Q: What does ML-r²SCAN give for the (100) surface plane of tetragonal NaBF4 in No. 82 (from the bulk band edges)?
A: The ionization potential (IP) is 10.35 eV.

Q: What does ML-rev-vdW-DF2 give for rhombohedral Pd3Cu5 in No. 166?
A: The estimated energy gap is 0.00 eV.

Task: estimate the ML-r2SCAN+rVV10 result for the hexagonal MoTe2 (0001)/Ag2BaS2 (0001) interface (remark: this method failed a lab check).
Answer: ideal work of separation 0.53 J m⁻²

Q: What does ML-r2SCAN+rVV10 give for amorphous Ag9Ge51Sb30Se10 (at.%) (remark: a learned potential made the glass)?
A: The E is 50.8 GPa.

Q: What does ML-r²SCAN give for tetragonal MgTi2CuSe5 in No. 107?
A: The E_form is -1.10 eV per atom.

Task: estimate the ML-r2SCAN+rVV10 result for the (100) surface plane of orthorhombic La2YInSe5 in No. 36 (from the bulk band edges).
Answer: ionization potential (IP) 4.27 eV

Q: What does ML-r2SCAN+rVV10 give for tetragonal NaLiMg2Al2F12 in No. 142?
A: The E_form is -3.73 eV per atom.

Task: estimate the ML-r²SCAN result for trigonal Li2MnTe2 in No. 164.
Answer: E_form -0.89 eV per atom

Q: What does ML-r2SCAN+rVV10 give for monolayer TiS3 on NbN(100)?
A: The W_ad (unrelaxed) is 2.42 J m⁻².

Task: estimate the ML-r2SCAN+rVV10 result for amorphous In28Si55Sb17 (at.%) (remark: a learned potential made the glass).
Answer: per-atom formation energy 0.10 eV per atom

Q: What does ML-r2SCAN+rVV10 give for amorphous Al66Ti21Zr8Bi5 oxide (remark: a learned potential made the glass)?
A: The E is 143 GPa.

Q: What does ML-r2SCAN+rVV10 give for tetragonal Sr8Bi5Br in No. 82?
A: The electron band mass is 0.158 m₀.

Q: What does ML-HSE06+D3 give for triclinic TlNi8Rh7O16F8 in No. 2?
A: The estimated energy gap is 2.21 eV.

Task: estimate the ML-r²SCAN result for rhombohedral GdY3(PO4)4 in No. 166 (T = 300 K).
Answer: lattice thermal conductivity without isotope scattering 3.4 W/(m K)

Q: What does ML-vdW-DF-cx give for hexagonal WCa2 in No. 194?
A: The estimated energy gap is 0.00 eV.

Task: estimate the ML-r2SCAN+rVV10 result for monoclinic C17H16O in No. 4.
Answer: E_form -0.05 eV per atom

Q: What does ML-r²SCAN give for Ru and Fe on each other's sites in orthorhombic In4FeB3Ru10C in No. 36 (charge: 0)?
A: The energy required to interchange two atoms on nearby lattice sites is 0.24 eV.

Task: estimate the ML-r2SCAN+rVV10 result for monolayer α-In2Se3 (tetrahedral In down) on ZrC(100).
Answer: W_ad (unrelaxed) 0.42 J m⁻²

Task: estimate the ML-r²SCAN result for trigonal BaSnV2O8 in No. 147.
Answer: E_form -2.59 eV per atom

Q: What does ML-r2SCAN+rVV10 give for monoclinic Pa2SnS6 in No. 15?
A: The electron band mass is 11.8 m₀.

Q: What does ML-r2SCAN+rVV10, without spin-orbit coupling, averaged at 300 K, over all directions give for ScGe3N5 in P63/m?
A: The average hole effective mass is 1.85 m₀.

Q: What does ML-HSE06 with spin–orbit coupling give for a Ge0.9375Sn0.0625/Al0.625Ga0.375As0.5625P0.4375 heterostructure, (110) orientation, at the in-plane lattice constant of GaAs (remark: this method failed a lab check)?
A: The VBO (Ge0.9375Sn0.0625 relative to Al0.625Ga0.375As0.5625P0.4375) is 1.29 eV.

Q: What does ML-DFT-LDA give for rhombohedral Mg27Sn3Bi4 in No. 155?
A: The bulk modulus is 43.7 GPa.

Q: What does ML-r2SCAN+rVV10 with HSE06 band edges give for N_Cd in monoclinic CdSb6Pb2S12 in No. 12 (at the chemical potential limit most favorable to the defect) (remark: further charges may be stable)?
A: The defect formation energy at mid-gap is 2.11 eV.

Task: estimate the ML-r2SCAN with HSE06's shift result for amorphous Hf69Al16Y8La7 oxide (remark: a learned potential made the glass; this method failed a lab check).
Answer: estimated Tauc gap 5.58 eV

Task: estimate the ML-r2SCAN+rVV10 result for the Ta-terminated Ta2B (001) (CuAl2 structure)–Pb (111) interface (remark: this method failed a lab check).
Answer: ideal work of separation 2.56 J m⁻²

Q: What does ML-r²SCAN give for the (001) surface plane of tetragonal VRhIrZn in No. 99?
A: The work function is 4.06 eV.

Task: estimate the ML-r²SCAN result for Nb and Sn on each other's sites in cubic NbAuSn in No. 216 (charge: 0).
Answer: energy required to interchange two atoms on nearby lattice sites 2.43 eV

Task: estimate the ML-r2SCAN and r2SCAN+rVV10 result for triclinic In2TiS5 in No. 2.
Answer: static ε_r 32.8

Q: What does ML-r²SCAN give for triclinic Cs2Ba2Fe3Ru5Bi4P4 in No. 1?
A: The bulk modulus is 43.2 GPa.

Q: What does ML-r2SCAN+rVV10 give for orthorhombic MgAl2Tl14Sn7Te25 in No. 62?
A: The E_form is -0.37 eV per atom.

Q: What does ML-r2SCAN+rVV10 with HSE06 band edges give for the B2O3 (01−11) (trigonal boria structure)–RuAl (110) interface?
A: The φ_Bn is 3.31 eV.